Estimated by a model fitted to DFT

When AgMg(110) on Y2Si2O7(110) (thortveitite structure) is calculated with ML-r²SCAN+rVV10 (remark: this method failed a lab check: a work of adhesion's change between two substrates), the work of separation is 1.05 J/m². We ran ML-r²SCAN+rVV10 on 4H SiC(10-10) on a LuVO4(110) (I41/amd) substrate and found that its work of separation is 1.75 J/m².